A fitted model's guesses for known or invented materials (not first-principles results)

1L BiOBr/Ta(111) / ML-r2SCAN+rVV10 / unrelaxed work of separation: 0.83 J/m²
1L α-In2Se3 (octahedral In down)/NbS2 / ML-r2SCAN+rVV10 / unrelaxed work of separation: 0.27 J/m²
1L SnS2/V(110) / ML-r2SCAN+rVV10 / unrelaxed work of separation: 8.31 J/m²
1L PdSe2/NbC(100) / ML-r2SCAN+rVV10 / unrelaxed work of separation: 1.24 J/m²
monolayer GeS on Pb(100) / ML-r2SCAN+rVV10 / unrelaxed work of separation: 0.42 J/m²
monolayer HfS2 on Td-WTe2 / ML-r2SCAN+rVV10 / unrelaxed work of separation: 0.25 J/m²
1L Bi2Se3/Pb(111) / ML-r2SCAN+rVV10 / unrelaxed work of separation: 0.45 J/m²
1L GeSe/Ru(10-10) / ML-r2SCAN+rVV10 / unrelaxed work of separation: 3.93 J/m²
monolayer PtS2 on ZrN(100) / ML-r2SCAN+rVV10 / unrelaxed work of separation: 2.12 J/m²
1L BiOI/Ag(110) / ML-r2SCAN+rVV10 / unrelaxed work of separation: 0.52 J/m²
1L MoSi2N4/Pt(110) / ML-r2SCAN+rVV10 / unrelaxed work of separation: 0.72 J/m²
1L WS2/In(001) / ML-r2SCAN+rVV10 / unrelaxed work of separation: 0.38 J/m²
monolayer Sb2Te3 on TiTe2 / ML-r2SCAN+rVV10 / unrelaxed work of separation: 0.26 J/m²
monolayer HfSe2 on Al(111) / ML-r2SCAN+rVV10 / unrelaxed work of separation: 0.49 J/m²
1L BiOBr/CoSi2(110) / ML-r2SCAN+rVV10 / unrelaxed work of separation: 0.29 J/m²
monolayer GaS on VN(100) / ML-r2SCAN+rVV10 / unrelaxed work of separation: 0.49 J/m²
monolayer WSSe (S side down) on Cu(110) / ML-r2SCAN+rVV10 / unrelaxed work of separation: 1.00 J/m²
1L ZrS3/Ag(100) / ML-r2SCAN+rVV10 / unrelaxed work of separation: 0.77 J/m²
1L WSi2N4/Mg(0001) / ML-r2SCAN+rVV10 / unrelaxed work of separation: 0.21 J/m²
monolayer Bi2Te3 on As(0001) / ML-r2SCAN+rVV10 / unrelaxed work of separation: 0.28 J/m²
monolayer ZrS2 on Ir(110) / ML-r2SCAN+rVV10 / unrelaxed work of separation: 2.36 J/m²
1L GeS/Ru(10-11) / ML-r2SCAN+rVV10 / unrelaxed work of separation: 3.54 J/m²
1L Sb2Te3/Os(0001) / ML-r2SCAN+rVV10 / unrelaxed work of separation: 2.02 J/m²
1L BiOI/Pd(100) / ML-r2SCAN+rVV10 / unrelaxed work of separation: 1.08 J/m²
1L antimonene/NiSi2(111) / ML-r2SCAN+rVV10 / unrelaxed work of separation: 0.79 J/m²
1L HfSe2/Y(10-10) / ML-r2SCAN+rVV10 / unrelaxed work of separation: 2.08 J/m²
1L HfSe2/Pd(111) / ML-r2SCAN+rVV10 / unrelaxed work of separation: 1.23 J/m²
1L Bi2Se3/TaC(100) / ML-r2SCAN+rVV10 / unrelaxed work of separation: 0.73 J/m²
1L TiS3/ZrSiSe / ML-r2SCAN+rVV10 / unrelaxed work of separation: 0.31 J/m²
1L PbI2/Pt(110) / ML-r2SCAN+rVV10 / unrelaxed work of separation: 1.36 J/m²
1L GeS/RhTe2 / ML-r2SCAN+rVV10 / unrelaxed work of separation: 0.35 J/m²
1L GaTe/Pb(111) / ML-r2SCAN+rVV10 / unrelaxed work of separation: 0.33 J/m²